We note that InB4N5 has an ML-estimated band gap E_g of 4.04 electron volts.
Recall: the ML-estimated energy gap of Al0.4B0.6Sb is 0.9 electron-volts.
Update: Cu0.8Mn1.2O ML-estimated energy gap is 1.96 electronvolts.
// SrMnCrO6: ML-estimated band gap is 1.38 electron volts
Keep in mind that the ML-estimated band gap of Dy2Cr3O12 is 3.1 electron volts.
CsIn(SnTe3)2's ML-estimated band gap energy is 0.31 eV.
The material of interest, GaBi3S2, has an ML-estimated band gap energy of 0.58 electronvolts.
At room temperature, Rb2HOs3N3O3 has an ML-estimated energy gap of 0.72 eV.
Typical value at room temperature, ML-estimated band gap of Al2Bi3S7I: 1.0 eV
The room-temperature ML-estimated band-gap energy of Ba2ZnS2Cl2 comes to 3.7 electron-volts.
The ML-estimated band gap of Dy0.62Lu0.38TaO4 is 4.84 electron volts at ambient temperature.
Typical ML-estimated band gap of GeSeS [P-1]: 2.34 eV